Estimated by a model fitted to DFT

1. orthorhombic Ca2Sn(100) on a cubic Ca3BiN(100) substrate: ML-estimated r²SCAN+rVV10 work of interfacial separation 1.46 J/m²
2. Pd(111)/CoSi(001) interface: ML-estimated r²SCAN+rVV10 (remark: this method has passed no lab check, and failed one on pairs that react) work of separation (WoS) 3.81 J/m²
3. cubic GaAs(100) on an orthorhombic CaZrO3(010) substrate: ML-estimated r²SCAN+rVV10 work of interfacial separation 1.33 J/m²
4. fcc Au(110) on a cubic Th3P4(110) substrate: ML-estimated r²SCAN+rVV10 (remark: this method failed a lab check: work of separation) work of interfacial separation 2.07 J/m²
5. cubic TiN(100) on a trigonal Ge2As2Te5(0001) substrate: ML-estimated r²SCAN+rVV10 (remark: this method failed a lab check: work of separation) work of interfacial separation 0.71 J/m²
6. rhombohedral Bi3Se4(0001) on a C15 LuIr2(100) substrate: ML-estimated r²SCAN+rVV10 work of interfacial separation 2.18 J/m²
7. Ag(001) on B-ended MgB2(10−14) (aluminium diboride structure): ML-estimated r²SCAN+rVV10 (remark: this method has passed no lab check, and failed one on pairs that react) work of separation (WoS) 1.79 J/m²
8. V(110)/LiF(001) interface: ML-estimated r²SCAN+rVV10 (remark: this method failed a lab check: a work of adhesion's change between two substrates) work of separation (WoS) 0.34 J/m²
9. orthorhombic TiSi(210) on a cubic LaSn3(100) substrate: ML-estimated r²SCAN+rVV10 work of interfacial separation 1.84 J/m²
10. hexagonal TaB2(0001) on a hexagonal Hf5Al3N(0001) substrate: ML-estimated r²SCAN+rVV10 work of interfacial separation 4.87 J/m²
11. Cmcm ScSi(111) on P4/nmm TaMoN(001): ML-estimated r²SCAN+rVV10 work of interfacial separation 1.51 J/m²
12. cubic Si(111) on a fluorite ThO2(111) substrate: ML-estimated r²SCAN+rVV10 work of interfacial separation 1.17 J/m²
13. orthorhombic Nb3B4(001) on an anti-ThCr2Si2-type Gd2BiO2(103) substrate: ML-estimated r²SCAN+rVV10 work of interfacial separation 2.54 J/m²
14. hexagonal Hf(10-10) on a TiSi2(021) [Cmcm] substrate: ML-estimated r²SCAN+rVV10 work of interfacial separation 3.81 J/m²
15. I4/mmm In(110) on R-3m CuRhO2(01-12): ML-estimated r²SCAN+rVV10 (remark: this method failed a lab check: work of separation) work of interfacial separation 1.71 J/m²
16. hexagonal NbB2(10-11) on a cubic FeNi3(111) substrate: ML-estimated r²SCAN+rVV10 work of interfacial separation 4.27 J/m²
17. P6/mmm YbSi2(11-20) on P6422 TaSi2(0001): ML-estimated r²SCAN+rVV10 work of interfacial separation 2.44 J/m²
18. trigonal TiSe2(0001) on a hexagonal AuSn(10-11) substrate: ML-estimated r²SCAN+rVV10 work of interfacial separation 0.7 J/m²
19. cubic LiZn(100) on a C15 NdPt2(100) substrate: ML-estimated r²SCAN+rVV10 work of interfacial separation 2.46 J/m²
20. Y(0001) on BaF2(110) (fluorite structure): ML-estimated r²SCAN+rVV10 (remark: this method failed a lab check: a work of adhesion's change between two substrates) work of separation (WoS) 0.83 J/m²
21. cubic TmMg(100) on a trigonal Ta2C(01-11) substrate: ML-estimated r²SCAN+rVV10 work of interfacial separation 2.93 J/m²
22. tetragonal Nb5Se4(110) on a trigonal SnSe2(0001) substrate: ML-estimated r²SCAN+rVV10 (remark: this method failed a lab check: work of separation) work of interfacial separation 0.59 J/m²
23. orthorhombic CsS(010) on a hexagonal perovskite Ba5Ta4O15(0001) substrate: ML-estimated r²SCAN+rVV10 work of interfacial separation 0.34 J/m²
24. C40 NbGe2(10-10) on a delafossite PtCoO2(01-12) substrate: ML-estimated r²SCAN+rVV10 work of interfacial separation 2.53 J/m²